Read every value below as a machine-learned estimate of what the stated method would give, not as a calculation or measurement. Some random noise has been added.

Turning to an interstitial Mn atom at the interface of Si(001) with an overlayer of Nb3Ge (remark: an idealized interface), the surrogate r2SCAN segregation energy per atom (most stable interface position minus a position inside the semiconductor) amounts to -2.5 eV.
The trapping energy (energy released when the neutral cluster binds one more neutral interstitial) for the dopant-decorated vacancy Bi2V in silicon after capturing the Zr_i defect, according to surrogate HSE06, is 2.1 eV.
For a system consisting of C49-TiSi2 on Ge(001) with Te at a site normally held by Ge at the interface (remark: an idealized interface), the surrogate r2SCAN segregation energy (negative when the best interface site is more stable than a site inside the semiconductor) is -3.1 eV.
The surrogate r2SCAN+rVV10 value of the relaxed work of separation (cost per unit area of detaching the film, with the impurity on the more favourable face) for Sn(100)/β-YF3-type YF3(010) with 4.5 atoms of N per square nanometre between film and substrate (remark: this method failed a lab check: a work of adhesion's change between two substrates) is 0.28 J/m².
If surrogate r2SCAN+rVV10 is used for Al(001) on corundum-type Al2O3(0001) with Ti at 0.58 monolayer coverage trapped beneath the film (remark: this method failed a lab check: a work of adhesion's change between two substrates), the resulting relaxed work of separation is 1.7 J/m².
In the surrogate r2SCAN description of an extra Fe atom between lattice sites placed at the CoSi-on-Si(110) interface (remark: an idealized interface), the best-site segregation energy is -2.7 eV.
